| Compound | Symmetry | Method | Remark | Result |
|---|---|---|---|---|
| orthorhombic Ag<sub>2</sub>ZnGeSe<sub>2</sub>S<sub>2</sub> | Pmn2<sub>1</sub> | ML-r2SCAN | - | net moment 0.000 μB per atom |
| gold(001) deposited on Al-ended Ti<sub>2</sub>AlC(0001) (211 MAX structure) | - | ML-r2SCAN+rVV10 | this method failed a lab check | work of adhesion (at most twice the metal's surface energy) 2.86 J/m² |